Estimates, from a fitted model

compound | ML-estimated band gap energy [eV]
LuSc(InS3)2 = 1.67
Y0.86Al0.14N = 2.14
PbS1.6Se2.4Tl2Zr (C2/c) = 1.11
Ag2CdGe0.3Sn0.7S4 = 1.93
AlSb0.9P0.1 = 1.61
Sr2Mn0.04La0.96SbO6 = 3.25
PtZrS3 = 1.31
CsLi0.12W1.88O6 (Fd-3m) = 3.34